Estimated by a model fitted to DFT

| formula | symmetry | system | theory | result |
|---|---|---|---|---|
| α-Al2O3 | R-3c | Fe on Al's site next to interstitial Co | surrogate DFT-HSE06 | complex binding energy (Fe_Al^1- + Co_i^0 ⇌ (Fe_Al–Co_i)^1-, energy released on pairing) 1.29 eV |
| hafnon (hafnium orthosilicate) | - | scandium-scandium pair (Sc_Hf–Sc_Si) | estimated DFT-HSE06 | complex binding energy (neutral defects, energy released on pairing) 0.73 eV |